These calculated values have been blurred a little, so none is exact

approximate HSE06 hybrid DFT predicts that C on Al's site next to La on Al's site in α-Al2O3 (R-3c) has a charge-state transition level (2+/+) referenced to the VBM of 1.54 eV.
approximate HSE06 hybrid DFT predicts that interstitial nitrogen paired with silicon substituting for aluminum in wurtzite aluminum nitride (#186) has a pairing energy (positive = bound) for neutral pair from neutral constituents of 4.49 eV.
approximate HSE06 hybrid DFT predicts that a vacancy on the gallium sublattice paired with tin substituting for indium in IGZO (#10) (ordered alloy structure) (remark: Sn_In–v_Ga(+2) can rearrange into a lower defect; the host may rearrange around Sn_In–v_Ga(+2); the host may rearrange around Sn_In–v_Ga(+1)) has a charge-state transition level (2+/+) referenced to the VBM of 0.58 eV.
approximate HSE06 hybrid DFT predicts that a vacancy on the oxygen sublattice paired with nitrogen substituting for oxygen in cubic yttrium oxide has a pairing energy (positive = bound) for N_{O}^{2+} + V_{O}^{2+} -> (N_{O}-V_{O})^{4+} of -0.39 eV.